Machine-learning estimates, not calculations

Compound; Space group; System; Method; Remark; Result
m-HfO2; -; complex of the hafnium vacancy and an iron atom at an interstitial site; ML-HSE06; shallow levels aren't counted; transition level above valence band (+3/+2) 0.51 eV
alpha-Al2O3; R-3c; nearest-neighbor pair of Hf in place of one Al atom and Fe replacing an Al atom; ML-estimated HSE06; shallow levels aren't counted; thermodynamic -1/-2 level above the valence band 7.43 eV
4H-SiC; P63mc; I on Si's site next to O on C's site; ML-HSE06; -; binding energy (attraction positive) for I_Si(+1) + O_C(+2) → I_Si–O_C(+3) 0.53 eV